# ML estimates (not simulated directly)

With ML-r2SCAN+rVV10, we obtain for 2L-OsZrSe4 (remark: this method failed a lab check) an ideal work of separation of 0.336 J m-2.
Calculations on 2L-WAg2S4 with ML-r2SCAN+rVV10 (remark: this method failed a lab check) yield an ideal work of separation of 0.235 J m-2.
With ML-r2SCAN+rVV10, we obtain for bilayer CoPS3 (remark: this method failed a lab check) an ideal work of separation of 0.294 J m-2.
Calculations on bilayer NiRhTe4 with ML-r2SCAN+rVV10 (remark: this method failed a lab check) yield an ideal work of separation of 0.741 J m-2.
Calculations on 2L-GaGeSe with ML-r2SCAN+rVV10 (remark: this method failed a lab check) yield an ideal work of separation of 0.251 J m-2.
With ML-r2SCAN+rVV10, we obtain for 2L-AgAuI4 (remark: this method failed a lab check) an ideal work of separation of 0.262 J m-2.
Calculations on 2L-LiReO2F4 with ML-r2SCAN+rVV10 (remark: this method failed a lab check) yield an ideal work of separation of 0.296 J m-2.
With ML-r2SCAN+rVV10, we obtain for 2L-Ni2CuO2Br2 (remark: this method failed a lab check) an ideal work of separation of 0.276 J m-2.
With ML-r2SCAN+rVV10, we obtain for 2L-GaSnTe (remark: this method failed a lab check) an ideal work of separation of 0.243 J m-2.
With ML-r2SCAN+rVV10, we obtain for 2L-Zr5As2Te4 (remark: this method failed a lab check) an ideal work of separation of 0.382 J m-2.
Calculations on bilayer 1T-Nb2CSe2 with ML-r2SCAN+rVV10 (remark: this method failed a lab check) yield an ideal work of separation of 0.388 J m-2.
Calculations on 2L-RhOF with ML-r2SCAN+rVV10 (remark: this method failed a lab check) yield an ideal work of separation of 0.370 J m-2.
With ML-r2SCAN+rVV10, we obtain for bilayer SbV2 (remark: this method failed a lab check) an ideal work of separation of 0.415 J m-2.
Calculations on 2L-Sb2SeS2 with ML-r2SCAN+rVV10 (remark: this method failed a lab check) yield an ideal work of separation of 0.287 J m-2.
Calculations on 2L-AlO(OH) with ML-r2SCAN+rVV10 (remark: this method failed a lab check) yield an ideal work of separation of 0.931 J m-2.
With ML-r2SCAN+rVV10, we obtain for 2L-LuHBr (remark: this method failed a lab check) an ideal work of separation of 0.233 J m-2.
Calculations on bilayer BaPSe3 with ML-r2SCAN+rVV10 (remark: this method failed a lab check) yield an ideal work of separation of 0.252 J m-2.
With ML-r2SCAN+rVV10, we obtain for 2L-Bi2S2Se (remark: this method failed a lab check) an ideal work of separation of 0.280 J m-2.
With ML-r2SCAN+rVV10, we obtain for 2L-LiSe (SG 194) (remark: this method failed a lab check) an ideal work of separation of 0.289 J m-2.
With ML-r2SCAN+rVV10, we obtain for 2L-Pd3Pb2Te2 (remark: this method failed a lab check) an ideal work of separation of 0.572 J m-2.
With ML-r2SCAN+rVV10, we obtain for 2L-HfNI (remark: this method failed a lab check) an ideal work of separation of 0.277 J m-2.
With ML-r2SCAN+rVV10, we obtain for bilayer In2Te5 (remark: this method failed a lab check) an ideal work of separation of 0.283 J m-2.
With ML-r2SCAN+rVV10, we obtain for 2L-HfO2 (remark: this method failed a lab check) an ideal work of separation of 0.425 J m-2.
Calculations on 2L-TaRuS4 with ML-r2SCAN+rVV10 (remark: this method failed a lab check) yield an ideal work of separation of 0.364 J m-2.